About these data: all values are estimated by a machine-learned model of the named method and are neither calculated nor measured. Some random noise has been added.

For the Hf (0001)/Ta₂C (011̄1) (anti-CdI2 structure) interface after the addition of an amount of S equivalent to 1 ML (remark: this method has passed no lab check, and failed one on pairs that react), the interfacial work of separation expected from ML-estimated r²SCAN+rVV10 is 1.75 J/m2.
The ML-estimated r²SCAN+rVV10 value of the work of separation (relaxed, with the impurity staying on whichever surface gives the lower energy) for the interface between Sr (001) and YSi (010) (CrB structure) containing a sheet density of 4.7e14 C atoms per cm² (remark: this method has passed no lab check, and failed one on pairs that react) is 1.3 J/m2.
Going by ML-estimated r²SCAN+rVV10, the separation energy per unit area (after relaxation, impurity kept on the side that minimizes the energy) for Ag (111) deposited over 0.67 ML of Zr on HfO₂ (101) (tetragonal zirconia structure) (remark: this method failed a lab check: a work of adhesion's change between two substrates) should be 2.8 J/m2.
Within ML-estimated r²SCAN+rVV10, the work of separation for Sn (100) on TiSi₂ (001) (C49 structure) with Si at 0.50 monolayer coverage where the two meet (remark: this method has passed no lab check, and failed one on pairs that react) comes to about 1.2 J/m2.
We report the ML-estimated r²SCAN relaxed work of separation (impurity left on the energetically preferred surface) for Ag (111) on W-ended WC (0001) (tungsten carbide structure) with 0.43 ML of H between them (remark: not checked against measurements) as 1.80 J/m2.
We consider the RuAl (110)/Hf-ended SrHfO₃ (101) (orthorhombic perovskite structure) boundary decorated with H at a dose of 6.8e14 cm^-2 (remark: not checked against measurements), for which the ML-estimated r²SCAN relaxed separation work is 0.8 J/m2.
The ML-estimated r²SCAN+rVV10 value of the relaxed work of separation (cost per unit area of detaching the film, with the impurity on the more favourable face) for B-ended ZrB₂ (0001) (aluminium diboride structure) coated with Sn (100), with Cl at an areal density of 3.5 nm^-2 at the boundary (remark: this method has passed no lab check, and failed one on pairs that react) is 1.49 J/m2.
Estimated separation energy per unit area (after relaxation, impurity kept on the side that minimizes the energy) for Sn (100) on MoB (110) (α-MoB structure) with 12.5 atoms/nm² of S between them (remark: not checked against measurements) (ML-estimated r²SCAN): about 0.94 J/m2.
When the interface between Rh (111) and ZrO₂ (1̄11) (baddeleyite structure) containing Cl at an areal density of 5.3 nm^-2 (remark: not checked against measurements) is treated with ML-estimated r²SCAN, the relaxed work of separation is 0.1 J/m2.
Using ML-estimated r²SCAN, we find that the relaxed work of separation (cost per unit area of detaching the film, with the impurity on the more favourable face) for the Ag (001)/BeAl₂O₄ (100) (olivine structure) interface with an amount of Mg equivalent to 1/3 ML (remark: not checked against measurements) is 2.12 J/m2.
What does ML-estimated r²SCAN give for the relaxed work of adhesion of the Bi (0001)/Sc-ended ScB₂ (0001) (aluminium diboride structure) interface with 1.29 ML of Zr (remark: not checked against measurements)? 2.0 J/m2.
